A fitted model's guesses for real and hypothetical materials:

[ML-HSE06 hybrid DFT] NaBe(BH₄)₃ in R3: electronic permittivity = 2.2
[ML-r2SCAN meta-GGA] Ge2Si in P43212: electronic permittivity = 19
[ML-r2SCAN meta-GGA] Tl₂Pd₂O₇ in Fd3̄m: electronic permittivity = 10
[ML-r2SCAN meta-GGA] LiTl₂Rh₃F₁₂ in R3̄m: electronic permittivity by r2SCAN = 3.4
[ML-r2SCAN and r2SCAN+rVV10] Ba2CaSb2 in Cmc21: electronic permittivity = 7.7
[ML-r2SCAN meta-GGA] CaTiF₆ in R3̄: electronic permittivity = 2.1
[ML-r2SCAN meta-GGA] Ca2MgSn3O9 in R-3: electronic permittivity by r2SCAN = 3.5
[ML-r2SCAN meta-GGA] Sc₂CdSe₄ in Pnma: electronic permittivity by r2SCAN = 7.9
[ML-r2SCAN meta-GGA] CsNaCuAsO₄ in I4̄2m: electronic permittivity by r2SCAN = 3.1
[ML-r2SCAN and HSE06] Sr₈RhSi₂O₁₄ in C2: electronic permittivity = 3.4
[ML-r2SCAN meta-GGA] TmSc₃O₆ in Pcca: electronic permittivity by r2SCAN = 4.4
[ML-HSE06 hybrid DFT] Li₃GaS₃ in Pna2₁: electronic permittivity = 4.0